All results below come from a machine-learned surrogate that estimates what the named method would give; none is a calculation or measurement. Some random noise has been added.

For thallium(0001) on zirconia(1̄11) (baddeleyite structure) with 1.42 ML of boron trapped beneath the film (remark: this method failed a lab check: a work of adhesion's change between two substrates), the surrogate r2SCAN+rVV10 work of separation (relaxed separated slabs minus the joined interface, per unit area, with the impurity on its preferred side) is about 1.0 J/m2.
Evaluating the segregation energy (best interface site versus semiconductor bulk, negative values favour pile-up) for substitutional tellurium on the Si site placed at the Zr₀.₉Al₀.₁O₁.₉₅-on-silicon(001) interface (remark: an idealized interface; a learned potential made the glass) with surrogate DFT-r2SCAN gives -1.1 eV.
For nitrogen on the Si sublattice at the junction of vanadium disilicide and silicon(110) (remark: an idealized interface), we find the surrogate DFT-r2SCAN bulk-to-interface transfer energy (dopant energy at the best interface site minus that in the semiconductor) to be -2.78 eV.
Surrogate DFT-r2SCAN interface segregation energy for one nitrogen atom in place of a host Ge atom at the junction of palladium monosilicide and germanium(111) (remark: an idealized interface): -1.5 eV.
We consider the complex formed by H substituting for Si and Zr substituting for Si (HSi–ZrSi) in zinc-blende Si0.5Ge0.5 (F-43m, cubic, atomically ordered alloy), for which the surrogate DFT-HSE06 binding energy (positive if they attract) (between neutral defects) is about 1.6 eV.
We consider the Cd_Al-V_O associate in rhombohedral LaAlO3 (R-3c), for which the surrogate DFT-HSE06 association energy (neutral defects, positive means attraction) is 4.4 eV.
We consider an interface holding a sheet density of 2.6e14 hydrogen atoms per cm² between indium(101) and yttrium orthoaluminate (100) (orthorhombic perovskite structure) (remark: this method failed a lab check: a work of adhesion's change between two substrates), for which the surrogate r2SCAN+rVV10 interfacial work of separation (both surfaces relaxed, impurity retained by the one that binds it more strongly) is 0.5 J/m2.
The surrogate r2SCAN+rVV10 result for the film-substrate work of separation (including relaxation, with the impurity remaining on the surface where it is more stable) of molybdenum(110) on gallium oxide (100) (β-gallia structure) with 8.5e14 atoms/cm² of carbon where the two meet (remark: this method failed a lab check: a work of adhesion's change between two substrates) is about 0.9 J/m2.
The surrogate DFT-HSE06 result for the binding energy of the complex (> 0 is attractive) for neutral pair from neutral constituents of the complex formed by a Nb-for-Cd substitution and a Ni interstitial defect in cubic CdTe is 1.20 eV.
Next is the aluminum-on-Si substitution at the boundary between silicon(001) and a film of Ti₂Ga₃ (relaxed from COD 1522704) (remark: an idealized interface), where surrogate DFT-r2SCAN puts the interfacial dopant segregation energy at -1.4 eV.
Surrogate DFT-HSE06 puts the association energy (positive = bound) for neutral defects for a N_O-Bi_Hf pair in ordered Hf0.5Zr0.5O2 (#7, ordered alloy) at about 3.5 eV.
In this work, the segregation energy (minimum dopant energy over interface sites minus its energy within the semiconductor) for the In_Si substitutional defect where magnesium meets silicon(111) (remark: an idealized interface) at the surrogate DFT-r2SCAN level is about -1.51 eV.
If surrogate DFT-HSE06 is used for Ca on Si's site next to Nb on Si's site in diamond cubic Si (Fd-3m), the resulting E_b (neutral pair from neutral constituents, > 0 is attractive) is about 3.4 eV.
Surrogate DFT-HSE06 puts the binding energy (drop in energy from two distant neutral defects to one neutral pair) for the nearest-neighbour pair of substitutional tellurium on the Se site and sulfur at a site normally held by Se in 1L molybdenum diselenide at 0.9 eV.
Estimated neutral-interstitial binding energy for interstitial copper bound to a cluster of four Mg substituted next to a vacancy in diamond-cubic Ge (Fd-3m) (surrogate DFT-HSE06): 1.85 eV.
[surrogate DFT-HSE06] The overall cluster binding energy (all species neutral, positive when more stable than the fully separated parts) for a vacancy decorated with one N and two Mg on adjacent substitutional sites in α-Ge is about 3.9 eV.
